Compound, Symmetry, System, Method, Lattice thermal conductivity (c) [W/(m K)]
hexagonal K₂S₂, P6̄2m, temp. 300 K, ML-r2SCAN+rVV10, 1.78